Machine-learning estimates for materials that may not exist:

When the amorphous Zr0.9Tb0.1O1.95/WS2 monolayer insulator-semiconductor interface is calculated with ML-r2SCAN with hybrid band edges (remark: a learned potential made the glass; this method failed a lab check; 4f levels left out), the electron barrier is 1.62 eV.
We ran ML-r2SCAN with hybrid band edges on the amorphous Hf0.8Ti0.2O1.22N0.52/Si3Ge insulator-semiconductor interface (remark: a learned potential made the glass; this method failed a lab check) and found that its electron barrier is 0.79 eV.
When the amorphous Ta0.6Ge0.4O2.3/MoS2 monolayer insulator-semiconductor interface is calculated with ML-r2SCAN with hybrid band edges (remark: a learned potential made the glass; this method failed a lab check), the electron barrier is 1.30 eV.
When the amorphous HfxSn1−xO2 (x = 0.7)/GaN insulator-semiconductor interface is calculated with ML-r2SCAN with hybrid band edges (remark: a learned potential made the glass; this method failed a lab check), the electron barrier is 0.61 eV.
We ran ML-r2SCAN with hybrid band edges on amorphous Ta0.6Si0.4O2.3 on monolayer WSe2 (remark: a learned potential made the glass; this method failed a lab check) and found that its electron barrier is 0.43 eV.
We ran ML-r2SCAN with hybrid band edges on the amorphous Lu0.6Si0.4O1.7/GaN insulator-semiconductor interface (remark: a learned potential made the glass; this method failed a lab check) and found that its electron barrier is 2.52 eV.
When the amorphous LuO1.29N0.14/4H-SiC insulator-semiconductor interface is calculated with ML-r2SCAN with hybrid band edges (remark: a learned potential made the glass; this method failed a lab check), the electron barrier is -0.09 eV.
When the amorphous Al2Zn2O5/WS2 monolayer insulator-semiconductor interface is calculated with ML-r2SCAN with hybrid band edges (remark: a learned potential made the glass; this method failed a lab check), the electron barrier is 1.10 eV.
When amorphous Hf0.9Ti0.1O1.45N0.36 on GaN is calculated with ML-r2SCAN with hybrid band edges (remark: a learned potential made the glass; this method failed a lab check), the electron barrier is 1.05 eV.
When the amorphous Ta0.6B0.4O2.1/Ga2AsP insulator-semiconductor interface is calculated with ML-r2SCAN with hybrid band edges (remark: a learned potential made the glass; this method failed a lab check), the electron barrier is 0.91 eV.
When the amorphous Ge0.6Al0.4O1.1N0.47/InGaAs2 insulator-semiconductor interface is calculated with ML-r2SCAN with hybrid band edges (remark: a learned potential made the glass; this method failed a lab check), the electron barrier is 1.83 eV.
We ran ML-r2SCAN with hybrid band edges on the amorphous Sr0.7Hf0.3O1.3/GaN insulator-semiconductor interface (remark: a learned potential made the glass; this method failed a lab check) and found that its electron barrier is 1.57 eV.
We ran ML-r2SCAN with hybrid band edges on the amorphous Ti2Y2O7/GaN insulator-semiconductor interface (remark: a learned potential made the glass; this method failed a lab check) and found that its electron barrier is 1.06 eV.
We ran ML-r2SCAN with hybrid band edges on the amorphous La0.7Er0.3O1.5/4H-SiC insulator-semiconductor interface (remark: a learned potential made the glass; this method failed a lab check; 4f levels left out) and found that its electron barrier is 0.01 eV.
We ran ML-r2SCAN with hybrid band edges on the amorphous Ca0.8Nb0.2Se1.11N0.12/4H-SiC insulator-semiconductor interface (remark: a learned potential made the glass; this method failed a lab check) and found that its electron barrier is -0.12 eV.
We ran ML-r2SCAN with hybrid band edges on the amorphous Hf0.6In0.4O1.8/4H-SiC insulator-semiconductor interface (remark: a learned potential made the glass; this method failed a lab check) and found that its electron barrier is -0.71 eV.
When the amorphous Si0.8Dy0.2O1.9/SiGe insulator-semiconductor interface is calculated with ML-r2SCAN with hybrid band edges (remark: a learned potential made the glass; this method failed a lab check; 4f levels left out), the electron barrier is 3.14 eV.
We ran ML-r2SCAN with hybrid band edges on the amorphous SnO2/InAlAs2 insulator-semiconductor interface (remark: a learned potential made the glass; this method failed a lab check) and found that its electron barrier is -1.36 eV.
When amorphous Hf2Ta2O9 on monolayer MoSe2 is calculated with ML-r2SCAN with hybrid band edges (remark: a learned potential made the glass; this method failed a lab check), the electron barrier is 1.16 eV.
We ran ML-r2SCAN with hybrid band edges on the amorphous Zr0.8B0.2O1.63N0.18/GaN insulator-semiconductor interface (remark: a learned potential made the glass; this method failed a lab check) and found that its electron barrier is 1.37 eV.
We ran ML-r2SCAN with hybrid band edges on the amorphous Dy2O3/4H-SiC insulator-semiconductor interface (remark: a learned potential made the glass; this method failed a lab check; 4f levels left out) and found that its electron barrier is -0.31 eV.
We ran ML-r2SCAN with hybrid band edges on the amorphous Ta0.7Y0.3O2.2/SiGe3 insulator-semiconductor interface (remark: a learned potential made the glass; this method failed a lab check) and found that its electron barrier is 1.61 eV.
We ran ML-r2SCAN with hybrid band edges on the amorphous Hf0.8Sc0.2O1.38N0.35/Si insulator-semiconductor interface (remark: a learned potential made the glass; this method failed a lab check) and found that its electron barrier is 1.18 eV.
When the amorphous Ta0.8Nb0.2O1.52N0.65/GaN insulator-semiconductor interface is calculated with ML-r2SCAN with hybrid band edges (remark: a learned potential made the glass; this method failed a lab check), the electron barrier is 0.44 eV.
We ran ML-r2SCAN with hybrid band edges on the amorphous P0.7Al0.3O2.2/WSe2 monolayer insulator-semiconductor interface (remark: a learned potential made the glass; this method failed a lab check) and found that its electron barrier is 2.06 eV.
We ran ML-r2SCAN with hybrid band edges on the amorphous Pr0.8Ta0.2O1.7/4H-SiC insulator-semiconductor interface (remark: a learned potential made the glass; this method failed a lab check; 4f levels left out) and found that its electron barrier is 0.16 eV.
When the amorphous HfO1.22P0.52/WSe2 monolayer insulator-semiconductor interface is calculated with ML-r2SCAN with hybrid band edges (remark: a learned potential made the glass; this method failed a lab check), the electron barrier is 1.02 eV.
When amorphous P0.5Zr0.5O1.37N0.59 on GaN is calculated with ML-r2SCAN with hybrid band edges (remark: a learned potential made the glass; this method failed a lab check), the electron barrier is 2.00 eV.
We ran ML-r2SCAN with hybrid band edges on the amorphous Dy0.7Sn0.3O1.65/GaN insulator-semiconductor interface (remark: a learned potential made the glass; this method failed a lab check; 4f levels left out) and found that its electron barrier is 0.32 eV.
We ran ML-r2SCAN with hybrid band edges on the amorphous Nb0.9In0.1O2.4/WSe2 monolayer insulator-semiconductor interface (remark: a learned potential made the glass; this method failed a lab check) and found that its electron barrier is -0.44 eV.
When the amorphous Zr0.6Si0.4O1.71Sb0.19/GaN insulator-semiconductor interface is calculated with ML-r2SCAN with hybrid band edges (remark: a learned potential made the glass; this method failed a lab check), the electron barrier is 1.80 eV.
When the amorphous TixSi1−xO2 (x = 0.7)/GaP insulator-semiconductor interface is calculated with ML-r2SCAN with hybrid band edges (remark: a learned potential made the glass; this method failed a lab check), the electron barrier is 0.60 eV.